Estimates, from a fitted model

Columns: ML-estimated electron affinity [eV]; ML-estimated formation enthalpy per atom [eV/atom]; ML-estimated Debye characteristic temperature [kelvin]; ML-estimated fusion temperature [K]
hafnium zirconium sulfide Hf₂Zr₃S₁₀ | 5.10 -1.8 250 1667
caesium selenide | 0.47 -1.3 114 919
strontium holmium niobium fluoride SrHoNbF₁₀ | 3.79 -3.8 296 922
Er₂HSe₄Y | 3.74 -1.9 245 1738
barium copper lead selenide BaCu₂PbSe₄ (P3₁) | 3.82 -0.79 194 1012
ferric sulfide | 4.41 -0.54 376 1193
RbAu0.8Pt0.2 | 1.90 -0.22 121 872
Al2Ag2Bi2Br8O3 | 3.83 -1.3 134 645
potassium auride | 2.02 -0.26 147 895
Al0.85Ga0.15N | 1.71 -1.5 864 2453
magnesium oxide Mg₂O₃ | 0.77 -2.5 815 1931
europium samarium oxide Eu₀.₈Sm₀.₂O₀.₉₆ | 1.75 -3.2 335 2266
Li₀.₉Zn₀.₁₆Sn₁.₈₄Ga₀.₁N₃ | 4.35 -0.26 469 1495
yttrium sesquitelluride | 3.97 -1.6 207 1798
manganese zinc nickel fluoride Mn₂ZnNi₂F₁₄ | 7.06 -2.4 404 964
P₀.₉₅Ga₀.₀₅ | 4.08 -0.07 355 869
Si₀.₉₇N₀.₀₃ | 4.16 -0.03 589 1422
germanium(II) oxide | 3.72 -1.4 380 1023
lanthanum tin nitride La₃Sn₆N₁₁ | 3.07 -0.55 443 1716
zinc bismuth oxide Zn₃Bi₄O₉ | 2.52 -1.4 276 1181
iodine monofluoride | 4.66 -0.9 138 352
GaTe2Pt (I-42d) | 4.28 -0.47 198 1154
CsCa₀.₉₈Tm₀.₀₂Br₂.₆₉I₀.₃₁ | 1.13 -2.3 146 1052
CH₅Sb₂SnBr₃ | 3.81 -0.26 144 455
rubidium thallium chloride Rb₂TlCl₅ | 4.54 -1.6 136 685
TeO (Pnma) | 4.18 -0.8 221 912